1. Cu2TeO3I2 in #56, I vacancy migration, ion charge: -1, path: the easiest: ML-r2SCAN+rVV10 on a learned potential's paths migration barrier 0.7 eV
2. titanium diselenide in #160, Se_i migration, path: the easiest: ML-HSE06 on a learned potential's paths migration barrier 0.4 eV